ML estimates for possibly hypothetical materials (not simulated directly):

We ran ML-r2SCAN+rVV10 on Ag4Cl9Cs3 (space group R-3m) and found that its formation energy is -1.31 eV/atom. We ran ML-r2SCAN+U on Br32Pb16VW7 (space group C2) and found that its formation energy is -0.76 eV/atom. We ran ML-r²SCAN on LiMnTe2 (space group Pnnm) and found that its formation energy is -0.71 eV/atom. We ran ML-r²SCAN on RuSbTc5 (space group Cmce) and found that its formation energy is 0.06 eV/atom. When CuNaO4Sc2 (space group P-6m2) is calculated with ML-r²SCAN, the formation energy is -2.85 eV/atom. When Na3AlNb2O6 (space group R-3m) is calculated with ML-r2SCANh, the formation energy is -2.60 eV/atom. We ran ML-r²SCAN on Al3IrTi12 (space group P4/mmm) and found that its formation energy is -0.33 eV/atom. When AlF4Rb (space group Ama2) is calculated with ML-r²SCAN, the formation energy is -3.66 eV/atom. We ran ML-r2SCAN+rVV10 on H2LiS2Tl (space group I4/m) and found that its formation energy is -0.57 eV/atom. When K3Sr2DyO6 (space group C2/m) is calculated with ML-r²SCAN, the formation energy is -2.36 eV/atom. We ran ML-r²SCAN on CaMg4O5 (space group I4/m) and found that its formation energy is -2.96 eV/atom. When HfO8SiTi2 (space group I-42m) is calculated with ML-r²SCAN, the formation energy is -3.33 eV/atom.